Rough figures, taken from calculations and perturbed at random

GaAs (F-43m), Hf migration by the interstitial mechanism, zinc-blende, charge +1, unpaired electrons: 3 by approximate HSE06 (remark: The search reached its limit of time before it had tried every likely hop, so a lower path is likelier than usual; If the spin changes on the way, to 1 unpaired electrons, the barrier in r2SCAN could be as low as 0.88 eV) => migration barrier in all three dimensions 1.89 eV
garnet Y3Al5O12 (Ia-3d, No. 230), O-vacancy-assisted migration of O-site N, 1+ charge state by approximate r²SCAN => migration barrier in all three dimensions 1.09 eV